ML-r2SCAN+rVV10 gives Va_In⁰ in DyIn₃Ge₂Bi₂Se₂ in R3m, no. 160 (In-rich) a defect formation energy of 1.0 eV.
ML-r2SCAN+rVV10 predicts that C₁₃H₁₁N₃O₃ in Pc, no. 7 has a hole mass of 8 m_e.
ML-r2SCAN+D3 gives amorphous Sb29S51Si20 (remark: a learned potential made the glass) a formation energy of -0.4 eV/atom.
ML-r2SCAN meta-GGA predicts that the (100) surface of SiC in Pm3̄n, no. 223 (from the bulk band edges) has an ionization potential of 6.0 eV.
ML-r2SCAN+rVV10 gives Sn and Ti on each other's sites in CsTiCuSnS7 in Pnma (charge: 0) an energy to exchange two nearby atoms of 0.8 eV.
ML-r2SCAN meta-GGA predicts that Va_Ni⁰ in NiMo₅ in Cmmm, no. 65 (Ni-rich) has a defect formation energy of 2.5 eV.
ML-HSE06 with spin-orbit coupling where it matters predicts that Zn₃P₂ in P4₂/nmc, no. 137 (carriers: both) has a mean electron mass of 0.24 electron masses.
ML-r2SCAN with HSE06's shift gives amorphous TiGeAs (atomic ratio Ti:Ge:As = 39:42:19) (remark: a learned potential made the glass; this method failed a lab check) a predicted Tauc gap of 2.1 eV.
ML-r2SCAN+rVV10 predicts that the (011̄2) surface of Sc₁₀Te₅P₅Pb₂ in P3m1, no. 156 has a surface energy of 0.8 J/m².
ML-HSE06 hybrid DFT gives CaAl2SiO4(OH)4 in I41/a a predicted band gap of 6.9 eV.
ML-r2SCAN+rVV10 with HSE06 band edges gives Pb(001)/SrHfO₃(001) an electron barrier of 2.1 eV.
ML-r2SCAN meta-GGA predicts that amorphous Fe64B32Nb4 (remark: a learned potential made the glass) has a density of 7.2 g/cm³.